Surrogate-model predictions

- hexagonal V2AlC (10-10)/hexagonal Cr2AlC (10-10) stack: ML-estimated r2SCAN+rVV10 work of separation per unit area 5.1 J m-2
- rhombohedral NaInS2 (10-14)/orthorhombic BaB2Se6 (001) stack: ML-estimated r2SCAN+rVV10 work of separation per unit area 0.3 J m-2
- L12 Ni3Si (111)/tetragonal AgLaOS (001) stack: ML-estimated r2SCAN+rVV10 (remark: this method failed a lab check: work of separation) work of separation per unit area 1.7 J m-2
- tetragonal CoPt (001)/trigonal MgI2 (0001) stack: ML-estimated r2SCAN+rVV10 (remark: this method failed a lab check: work of separation) work of separation per unit area 0.4 J m-2
- rock-salt NdSb (100)/cubic BaO (100) stack: ML-estimated r2SCAN+rVV10 (remark: this method failed a lab check: work of separation) work of separation per unit area 0.6 J m-2
- tetragonal W2B (101)/TaN (10-10) (P-6m2) stack: ML-estimated r2SCAN+rVV10 work of separation per unit area 3.7 J m-2
- cubic SrTl (100)/cubic V3Ge (100) stack: ML-estimated r2SCAN+rVV10 work of separation per unit area 2.1 J m-2
- Y(0001) on YSi(010) (CrB structure): ML-estimated r2SCAN+rVV10 (remark: this method has passed no lab check, and failed one on pairs that react) interface separation energy 1.9 J m-2
- tetragonal W5Si3 (110)/rhombohedral SrZrN2 (10-14) stack: ML-estimated r2SCAN+rVV10 (remark: this method failed a lab check: work of separation) work of separation per unit area 2 J m-2
- cubic Ir (110)/bcc V (100) stack: ML-estimated r2SCAN+rVV10 work of separation per unit area 6.3 J m-2
- Fd-3m ZrMo2(110) on Fm-3m KBr(110): ML-estimated r2SCAN+rVV10 (remark: this method failed a lab check: work of separation) work of separation per unit area 0.8 J m-2
- cubic Nb3Sn (100)/fcc Pt (100) stack: ML-estimated r2SCAN+rVV10 work of separation per unit area 5.7 J m-2
- tetragonal Ta5Si3 (101)/B2 PrMg (111) stack: ML-estimated r2SCAN+rVV10 work of separation per unit area 2.9 J m-2
- Pm-3m TiRe(111) on Fm-3m SrCl2(111): ML-estimated r2SCAN+rVV10 (remark: this method failed a lab check: work of separation) work of separation per unit area 0.7 J m-2
- CsCl-type TmTl (111)/orthorhombic PtGe2 (101) stack: ML-estimated r2SCAN+rVV10 work of separation per unit area 2.5 J m-2
- Pnma Ni3B(001) on P4/nmm CaHBr(001): ML-estimated r2SCAN+rVV10 (remark: this method failed a lab check: work of separation) work of separation per unit area 0.4 J m-2
- P63/mmc Ti(0001) on R-3m Ti8C5(01-15): ML-estimated r2SCAN+rVV10 work of separation per unit area 4.3 J m-2
- cubic YN (100)/antiperovskite Na3OCl (110) stack: ML-estimated r2SCAN+rVV10 work of separation per unit area 0.8 J m-2
- CoAl(110) on LaInO3(001) (orthorhombic perovskite structure): ML-estimated r2SCAN+rVV10 (remark: this method failed a lab check: a work of adhesion's change between two substrates) interface separation energy 2.3 J m-2
- hexagonal MnSb (10-10)/α-Mg3Sb2 (0001) stack: ML-estimated r2SCAN+rVV10 (remark: this method failed a lab check: work of separation) work of separation per unit area 0.7 J m-2
- P63/mmc Nd(0001) on Pm-3m Cu3Au(111): ML-estimated r2SCAN+rVV10 work of separation per unit area 2.6 J m-2
- tetragonal Ir3Si (001)/kesterite Cu2ZnSnS4 (001) stack: ML-estimated r2SCAN+rVV10 (remark: this method failed a lab check: work of separation) work of separation per unit area 2.1 J m-2
- zinc-blende ZnTe (110)/tetragonal AlInAs2 (112) [zincblende (110)] stack: ML-estimated r2SCAN+rVV10 work of separation per unit area 1.2 J m-2
- monoclinic TaSe3 (001)/tetragonal ZnP2 (001) stack: ML-estimated r2SCAN+rVV10 (remark: this method failed a lab check: work of separation) work of separation per unit area 0.5 J m-2
- C-type Pr2O3 (110)/marcasite-type OsSb2 (110) stack: ML-estimated r2SCAN+rVV10 work of separation per unit area 1 J m-2
- orthorhombic Pd2B (101)/hexagonal K3As (10-10) stack: ML-estimated r2SCAN+rVV10 (remark: this method failed a lab check: work of separation) work of separation per unit area 1.2 J m-2
- C15 YNi2 (111)/γ′-Cu3Al (021) stack: ML-estimated r2SCAN+rVV10 work of separation per unit area 3.2 J m-2
- P63/mmc Zr3Al3C5(0001) on F-43m ZnTe(111)A: ML-estimated r2SCAN+rVV10 (remark: this method failed a lab check: work of separation) work of separation per unit area 1.1 J m-2
- oP10-CrB4 (101)/L10 MnPt (001) stack: ML-estimated r2SCAN+rVV10 work of separation per unit area 3.9 J m-2
- hexagonal MoC (11-20)/orthorhombic Ir2Si (010) stack: ML-estimated r2SCAN+rVV10 work of separation per unit area 4.2 J m-2
- β-W (110)/monoclinic ScTaO4 (110) stack: ML-estimated r2SCAN+rVV10 (remark: this method failed a lab check: work of separation) work of separation per unit area 2.2 J m-2
- interface between Cr (110) and CoSi (110): ML-estimated r2SCAN+rVV10 (remark: this method has passed no lab check, and failed one on pairs that react) interface separation energy 3.7 J m-2